compound & space group & functional & result \\
\hline
PuK$_2$Se$_3$ & C2/m, #12 & ML-r2SCAN+rVV10 shifted to the HSE06 gap & η$_{max}$ of an ideal 0.5 μm thick solar cell (direct transitions only) 28 % \\
AlAsSb (Sb fraction 0.1875)/ZnS$_{0.3125}$Se$_{0.5}$Te$_{0.1875}$ interface, strained to GaAs (110) & - & ML-HSE06+SOC & predicted bandgap of ZnS$_{0.3125}$Se$_{0.5}$Te$_{0.1875}$ 2.2 eV \\